Estimates for ideal, clean interfaces

We ran surrogate r2SCAN+rVV10 on manganese antimonide (10-10) grown on ruthenium(0001) and found that its work of interfacial separation is 2.91 J/m2.
When titanium monoboride (001) grown on sodium azide (11-20) is calculated with surrogate r2SCAN+rVV10 (remark: this method failed a lab check: work of separation), the work of interfacial separation is 1.19 J/m2.
We ran surrogate r2SCAN+rVV10 on TiTc(100) grown on LaPt2(110) and found that its work of interfacial separation is 3.65 J/m2.
When P-31m Ta2N(10-10) on Fm-3m ZrN(100) is calculated with surrogate r2SCAN+rVV10, the work of interfacial separation is 2.86 J/m2.